Surrogate-model predictions

## CaF2 [Fm-3m], oxygen in place of one fluorine atom next to a V_Ca vacancy
ML-estimated HSE06 results
remark: shallow levels aren't counted
depth of the +1/0 level below the CBM: 7.69 eV

## wurtzite GaN [P63mc], Zn at a site normally held by Ga and interstitial Mn on neighbouring sites
ML-predicted HSE06 results
energy released by the reaction Zn_Ga(-1) + Mn_i(+2) → Zn_Ga–Mn_i(+1): 1.6 eV